Surrogate-model predictions

| formula | theory | remark | work of separation [J/m²] |
|---|---|---|---|
| NbAu2(10-10) (P6/mmm) on top of PtSn(10-11) (P6_3/mmc) | ML-estimated r²SCAN+rVV10 | - | 3.77 |
| P-6m2 MoP(10-10) on P63mc CdSe(10-10) | ML-estimated r²SCAN+rVV10 | this method failed a lab check: work of separation | 0.75 |
| Cu3TaS4(110) (P-43m) on top of Si3Ge(112) (P-4m2) [diamond structure (110)] | ML-estimated r²SCAN+rVV10 | - | 1.17 |
| PtO2(010) (Pnnm) on top of La2O2S(01-11) (P-3m1) | ML-estimated r²SCAN+rVV10 | - | 0.93 |
| BeTe(111)B (F-43m) on top of CaF2(111) (Fm-3m) | ML-estimated r²SCAN+rVV10 | - | 0.61 |
| Cmcm YGe3(010) on C2/m CoGe(001) | ML-estimated r²SCAN+rVV10 | - | 3.22 |
| GaP(111)B (F-43m) on top of AlP(111)A (F-43m) | ML-estimated r²SCAN+rVV10 | - | 2.9 |
| Sr2Nb2O7(010) (Cmc2_1) on top of TlInS2(10-12) (P6_3/mmc) | ML-estimated r²SCAN+rVV10 | - | 0.48 |
| Im-3m Mo(111) on Pnma NiGe(101) | ML-estimated r²SCAN+rVV10 | - | 3.85 |
| Pnma FeB(001) on Pnma PdGe(011) | ML-estimated r²SCAN+rVV10 | - | 2.22 |
| TiAl(101) (P4/mmm) on top of HfS2(0001) (P-3m1) | ML-estimated r²SCAN+rVV10 | this method failed a lab check: work of separation | 1.15 |
| LaCrO3(100) (Pnma) on top of AlGaN2(100) (Pmc2_1) [wurtzite (11-20)] | ML-estimated r²SCAN+rVV10 | - | 2.79 |
| Ti5Si3(10-10) (P6_3/mcm) on top of GdAlO3(001) (Pnma) | ML-estimated r²SCAN+rVV10 | this method failed a lab check: work of separation | 2.62 |
| ZrAl3(001) (I4/mmm) on top of CuMnAs(001) (P4/nmm) | ML-estimated r²SCAN+rVV10 | - | 3.11 |
| LaGa2(0001) (P6/mmm) on top of Cu(100) (Fm-3m) | ML-estimated r²SCAN+rVV10 | - | 2.85 |
| TiN(001) on TiSi(001) (FeB structure) | ML-estimated r²SCAN+rVV10 | this method has passed no lab check, and failed one on pairs that react | 2.14 |